Machine-learning estimates for known or invented materials (not first-principles results).

Al3Cu on amorphous ZrO2 with 2 O/nm² between them was studied in ML-r2SCAN meta-GGA (remark: a learned potential made the glass), where its work of adhesion Wad for rigid separation equals 2.68 J m-2.